A fitted model's guesses for real and hypothetical materials:

We ran ML-r2SCAN on the (10-12) surface of Ti3W7N12 (P-31m) and found that its WF is 4.3 eV.
When amorphous scandium strontium silicon oxide (Sc0.57Sr0.24Si0.19O1.475) is calculated with an ML model of a learned potential, the volumetric mass density is 3.8 g/cm3.